Surrogate-model predictions

crystal & symmetry & system & theory & result \\
\hline
3C-SiC & - & H_i defect next to the Be_Si substitutional defect & ML-estimated HSE06 & binding energy of the complex formed via Be_Si(-2) + H_i(+1) → Be_Si–H_i(-1) 2.84 eV \\
MgO & Fm-3m & Ni_Mg-Ti_Mg pair & ML-estimated HSE06 & complex binding energy for total charge +1 0.14 eV \\
C & Fd-3m & interstitial Cu next to interstitial O & estimated HSE06 & association energy for Cu_i(+1) + O_i(0) → Cu_i–O_i(+1) 1.04 eV \\
wurtzite GaN & - & complex of Y on the Ga sublattice and a single Y atom replacing Ga at nearest-neighbour separation & estimated HSE06 & fixed-charge binding energy for Y_Ga(0) + Y_Ga(0) → Y_Ga–Y_Ga(0) -0.11 eV \\
beta-Ga2O3 & - & C replacing a Ga atom paired with a Ge atom occupying a Ga site & estimated HSE06 & binding energy (positive if they attract) (between neutral defects) 0.46 eV \\
alpha-Al2O3 & - & Ti replacing an Al atom paired with a Be interstitial & ML-HSE06 & pair binding energy at total charge +3 -0.82 eV \\
monoclinic HfO2 & - & Na in place of one Hf atom paired with a Be interstitial & surrogate HSE06 & pair binding energy for a Fermi level at the conduction band's bottom 0.23 eV \\
zinc-blende GaAs & - & Zr_Ga-C_i complex & ML-estimated HSE06 & binding energy for E_F pinned at mid-gap 0.43 eV \\
HfSiO4 & I41/amd & nearest-neighbour configuration of an interstitial N atom and F at a site normally held by O & ML-estimated HSE06 & energy lowering upon pairing, F_O(+1) + N_i(+2) → F_O–N_i(+3) -0.63 eV \\
monoclinic ZrO2 & P21/c & Ga_O-Ta_Zr pair & ML-estimated HSE06 & charge-conserving binding energy for Ga_O(0) + Ta_Zr(+1) → Ga_O–Ta_Zr(+1) 0.58 eV \\
germanium & - & complex formed by the vanadium interstitial and a substitutional nitrogen impurity & ML-HSE06 & binding energy (positive if they attract) (Fermi level at the conduction band's bottom) 1.75 eV \\
Hf0.5Zr0.5O2 in hafnia's polar orthorhombic form, with Hf and Zr in alternate (001) planes & - & Br on O's site next to P on Zr's site & ML-predicted HSE06 & binding energy (positive if they attract) (Br_O(0) + P_Zr(-3) → Br_O–P_Zr(-3)) 1.64 eV \\